Values estimated by a neural network for real and hypothetical materials (not calculations)

[ML-r²SCAN+rVV10 with HSE06 band edges] Ta(111)/ZrNCl monolayer junction (remark: this method failed a lab check): Schottky barrier Φn = -0.14 eV
[ML-DFT (r2SCAN)] C1 Si1 V2 (space group P6_3/mmc, #194): incompressibility = 223 GPa
[an ML model of a dielectric-dependent hybrid + spin-orbit coupling] interface of β-(AlxGa1−x)2O3 (x = 0.125) with β-(AlxGa1−x)2O3 (x = 0.125), coherently strained to (−201)-oriented β-Ga2O3 (remark: this method failed a lab check): valence-band offset (first layer minus the second layer) = 0.00 eV
[ML-DFT (r2SCAN)] In1 N2 Sc2 (space group Pmmn, #59), neutral indium-site vacancy (V(In)), indium-rich environment: energy of formation = 0.50 eV
[ML-DFT (r2SCAN)] BaZn2V2Se8 (space group P-3) (remark: without LO-TO splitting): highest-frequency Γ mode without LO–TO splitting = 386 cm^-1
[ML-HSE06 + spin-orbit coupling] interface of InxAl1−xP (x = 0.75) with InxGa1−xAs (x = 0.0625), coherently strained to (110)-oriented InP (remark: this method failed a lab check): conduction-band offset (In0.0625Ga0.9375As minus In0.75Al0.25P) = -0.54 eV
[ML-r²SCAN+rVV10 with HSE06 band edges] monolayer SnS on NbSe2 (remark: this method failed a lab check): Schottky barrier Φn = 1.87 eV
[ML-r²SCAN+U] Mg3 O12 Ti4 Zn1 (space group R3, #146), at T = 300 K: isotope-pure lattice thermal conductivity (LTC) = 6.5 W/mK
[an ML model of the study of a defect (r²SCAN, against HSE06's band edges)] O4 Sn1 Zn2 (space group Imma, #74), interstitial nitrogen (N(i)) (remark: further charges may be stable): energy of formation of the defect with the Fermi energy at the gap centre, in the growth limit that favours it = 5.02 eV
[ML-DFT (r2SCAN)] Hf2 Ir1 Zn1 (space group P2_1/m, #11): predicted band-gap energy = 0.00 eV
[ML-r²SCAN+rVV10] Nb5Si3(100) on Bi2SiO5(100) (remark: this method failed a lab check): interfacial work of separation = 3.01 J/m2
[ML-r²SCAN+U] Bi1 Cd4 Sc7 Se16 (space group I4_1/acd, #142), at T = 300 K: isotope-pure lattice thermal conductivity (LTC) = 1.88 W/mK
[ML-hybrid DFT (HSE06)] amorphous aluminum lanthanum silicon yttrium oxide (La/(Al+La+Si+Y) = 0.25, Si/(Al+La+Si+Y) = 0.23, Y/(Al+La+Si+Y) = 0.2) (remark: a learned potential made the glass): predicted E_gap (incl. tail states) = 5.51 eV
[ML-r²SCAN+rVV10] amorphous Hf36Al28Y26Si10 oxynitride with 50% N (remark: a learned potential made the glass): energy of formation ΔEf = -2.53 eV per atom
[ML-hybrid DFT (HSE06)] Ca3TeO6 (space group R-3), Li on Ca's site (remark: further charges may be stable): (0/-1) charge transition level above the VBM = 1.01 eV
[ML-DFT (r2SCAN)] Be3 Cd15 Mg2 S20 (space group I4_1/amd, #141), temperature: 300: average lattice thermal conductivity κL at room temperature without isotope scattering (Boltzmann transport equation, r2SCAN) = 2.98 W/mK
[ML-DFT (r2SCAN)] Au1 Ba1 Bi1 O4 (space group P2_1/m, #11) (remark: without LO-TO splitting): highest-frequency Γ mode without LO–TO splitting = 641 cm^-1
[ML-r²SCAN and HSE06] Bi4 C8 Cs3 O24 Rb1 (space group P-1, #2): optical dielectric constant = 2.95
[ML-r²SCAN+rVV10] bcc W(110) on GeSb2Te4(0001) (remark: this method failed a lab check): interfacial work of separation = 1.93 J/m2
[ML-DFT (r2SCAN)] Sn1 Zn2 Zr1 (space group P4_2/mmc, #131): E_f = -0.33 eV per atom
[ML-DFT (r2SCAN)] crystalline Ti3Au on top of a-Al2O3, interfacial oxygen 4.5 nm⁻² (remark: a learned potential made the glass): unrelaxed W_sep = 2.90 J/m2
[ML-r²SCAN+rVV10] amorphous silicon zirconium hafnium titanium oxide (Si0.51Zr0.26Hf0.18Ti0.05O2) (remark: a learned potential made the glass): ρ = 4.28 g/cm³
[ML-r²SCAN+rVV10] Ru2 S3 Te1 (space group R3, #146), at T = 300 K: isotope-pure lattice thermal conductivity (LTC) = 18.4 W/mK
[ML-r²SCAN+rVV10 with HSE06 band edges] Hf1 S2 (space group R3m, #160), sulfur-site vacancy (V(S)), under the most favorable growth conditions for the defect (remark: further charges may be stable): formation energy with the Fermi level at midgap = 1.14 eV
[ML-r²SCAN+rVV10] NbSe2/MoTe2 monolayer junction: unrelaxed work of adhesion = 0.35 J/m2
[ML-r²SCAN with HSE06 band edges] Al1 Mg2 N1 O2 (space group Cmc2_1, #36), aluminum-on-magnesium antisite (Al(Mg)) (remark: further charges may be stable): (+1/0) charge transition level above the VBM = 4.42 eV
[ML-DFT (r2SCAN)] GaN(000-1)/FeSn interface: interfacial energy γ = 1.76 J/m2
[ML-DFT (r2SCAN)] Ba1 Ca3 O4 (space group Pm-3m, #221), (210) surface plane: γ_surf = 0.71 J/m2
[ML-DFT (r2SCAN)] Ir2 Mo1 Te4 (space group I-42m, #121): incompressibility = 42.1 GPa
[ML-r²SCAN with HSE06 band edges] Ga1 N1 (space group P6_3mc, #186), tin on the gallium site (Sn(Ga)), under the most favorable growth conditions for the defect (remark: further charges may be stable): formation energy with the Fermi level at midgap = 1.29 eV
[ML-r²SCAN+rVV10 with HSE06 band edges] S3 Ti1 (space group P2_1/m, #11), hydrogen on the sulfur site (H(S)), under the most favorable growth conditions for the defect (remark: further charges may be stable): formation energy with the Fermi level at midgap = 1.45 eV
[ML-DFT (r2SCAN)] InGaAs2(110)/Ta interface: interfacial energy γ = 0.25 J/m2